Calculated results with some random noise added

approximate r2SCAN predicts that interstitially diffusing Mn in the +3 charge state in ZrSiO4 (I41/amd) (zircon-type, unpaired electrons: 4) has a migration energy (along [0 0 1]) of 0.15 eV. approximate r2SCAN predicts that interstitially diffusing Ni in the 0 charge state in bixbyite Y2O3 has a diffusion barrier (in all three dimensions) of 2.1 eV.